Output of a DFT surrogate for possibly hypothetical materials (not calculations):

| formula | symmetry | system | method | result |
|---|---|---|---|---|
| MnCdCo3O6 | Pnma | at 300 K | ML-r²SCAN+U | frequency below which phonons contribute 90% of κ$_{L}$ 212 1/cm |
| (100)-oriented cubic Ti$_{6}$Pd$_{7}$In$_{16}$ surface | Fm$\bar{3}$m, cubic | - | ML-r2SCAN | direction-averaged surface stress (tensile positive) 1.47 N/m |
| hexagonal Sn (tin) | P6$_{3}$/mmc, hexagonal | - | ML-r2SCAN | ε$_{2}$ at 633 nm 26.2 |
| orthorhombic MgGeN$_{2}$(010)/rock-salt MgO(100), fit 2 | - | - | ML-r²SCAN+rVV10 | minimum atom–atom distance between film and substrate 2.00 angstrom |
| Rb6Ba3Sr6Bi5F3 | P4/mmm | - | ML-r²SCAN+rVV10 | formation energy with SOC -1.39 eV per atom |
| monoclinic AuAsSe | Cm, monoclinic | - | ML-r²SCAN+rVV10 | imaginary part of the interband dielectric function at 1.5 eV 16.9 |
| orthorhombic Na$_{2}$CSF$_{4}$ | Cmcm, orthorhombic | - | ML-r²SCAN+rVV10 | predicted electronic band gap E$_{g}$ with SOC included 4.79 eV |
| Fe(SbF4)F | C2/c | (001) surface, from the bulk band edges | ML-HSE06 | E$_{vac}$ − E$_{CBM}$ 2.55 eV |
| rhombohedral Mn$_{2}$TcBr$_{6}$ | R$\bar{3}$, rhombohedral | - | ML-r²SCAN+rVV10 shifted to the HSE06 gap | ordinary refractive index at 589 nm 2.41 |
| triclinic ErNb$_{2}$Fe$_{2}$Ge$_{4}$Mo | P$\bar{1}$, triclinic | - | ML-r2SCAN | lowest plasmon energy 19.0 eV |
| orthorhombic CdTiO$_{3}$ (cadmium titanate) | Pnma, orthorhombic | - | ML-r²SCAN+U and HSE06 | I$_{IR}$ of the strongest band 1769 km/mol |
| rhombohedral TmLa$_{2}$Ru | R$\bar{3}$m, rhombohedral | - | ML-r2SCAN | imaginary part of the interband dielectric function at 3 eV 14.9 |